Crystal  Symmetry  Functional  Optical absorption coefficient for vertical transitions at a wavelength of 589 nm [per μm]
NaSiON  Pca21  ML-r2SCAN shifted to the HSE06 gap  0.0